## bilayer AcAgP2Se6
ML-r2SCAN+rVV10 results
remark: this method failed a lab check
W_sep: 0.26 J/m^2

## largely disordered Zr3W gate on a-ZrO2, with 2 interfacial O atoms per nm²
ML-r²SCAN results
remark: a learned potential made the glass
unrelaxed interfacial separation energy per unit area: 4.2 J/m^2

## YSb3S6 (P2_1/m)
ML-r2SCAN+rVV10 results
shear modulus G: 18 GPa

## a-B0.8Al0.2O1.1/GaN insulator-semiconductor interface
ML-r2SCAN with hybrid band edges results
remark: a learned potential made the glass; this method failed a lab check
conduction band offset (CBO, B0.8Al0.2O1.1 relative to GaN): 4.4 eV

## beta-Ca3Al2N4, Mg dopant on an Al site
ML-HSE06 results
remark: further charges may be stable
trap level E_t − E_v (+/0): 0.2 eV

## Rb5Pu3Tl4CrF24 (P2_1/c)
ML-HSE06 results
ε_inf: 2.4

## Rb4Sr3Mg2Sb2S4 (P-3m1), neutral S vacancy, under sulfur-rich conditions
ML-r2SCAN+rVV10 results
defect formation energy: 5.4 eV

## Ba32As16Se7S (Fmm2)
ML-r2SCAN+rVV10 results
K_0: 32 GPa

## amorphous Ta38Nb34Hf28 oxide
ML-r²SCAN results
remark: a learned potential made the glass
total dielectric constant (electronic + ionic): 19

## CaMnGe (P4/nmm), Ca/Mn site exchange, charge: 0
ML-r²SCAN results
energy required to interchange two atoms on nearby lattice sites: 2.3 eV

## Rb2MnH6 (Fm-3m)
ML-r2SCAN+rVV10 results
K_0: 15 GPa

## Sr2Tl4CdIn3Hg14 (P2)
ML-r2SCAN+rVV10 results
shear modulus G: 8 GPa

## cubic Cs2PtCl6(100)/trigonal SiO2(01-11) heterointerface
ML-r2SCAN+rVV10 with HSE06 band edges results
valence band step from SiO2 to Cs2PtCl6: 3.8 eV

## CsKInPb2Cl9 (C2)
ML-r2SCAN+rVV10 results
shear modulus G: 7 GPa

## SrCu2Te2 (Pnma), (211) surface
ML-r²SCAN results
specific surface energy: 0.4 J/m^2

## GaAs0.5625P0.4375/In0.5Al0.0625Ga0.4375As on GaSb(001)
ML-HSE06 + spin-orbit coupling results
remark: this method failed a lab check
valence band step from In0.5Al0.0625Ga0.4375As to GaAs0.5625P0.4375: 0.1 eV

## Zr0.76Al0.17Mg0.07O1.85 glass
ML-r2SCAN+rVV10 results
remark: a learned potential made the glass
formation energy relative to the pure elements: -3.6 eV atom⁻¹

## Co(0001) on a TiO2(001) (anatase type) substrate
ML-r2SCAN+rVV10 with HSE06 band edges results
Schottky barrier to the conduction band: 0.3 eV

## SI (C2/m), (20-1) surface
ML-r2SCAN+rVV10 results
specific surface energy: 0.2 J/m^2

## HfN on Ge(001)
ML-r²SCAN results
interfacial energy σ: 1.4 J/m^2

## STAS (Sr3Al3TaSi2O14)
ML-HSE06 results
ε_inf: 2.9

## crystalline W3VN4 on amorphous HfO2
ML-r²SCAN results
remark: a learned potential made the glass; this method failed a lab check
Φ_m,eff: 4.4 eV

## Y2GdTe2 (Ibam), (001) surface
ML-r²SCAN results
specific surface energy: 0.7 J/m^2

## Sr2Cr2O7 (C2/m)
ML-r2SCAN+U results
m_h: 6 m0